Properties predicted by machine learning (not simulated directly)

With ML-r²SCAN+rVV10, we obtain for CaSrNF (R3m) a bulk elastic modulus of 71 GPa.
Calculations on amorphous zirconium tantalum bismuth oxide (Ta/(Zr+Ta+Bi) = 0.3, Bi/(Zr+Ta+Bi) = 0.19) with ML-r²SCAN+rVV10 (remark: a learned potential made the glass) yield a Young's modulus E of 103 GPa.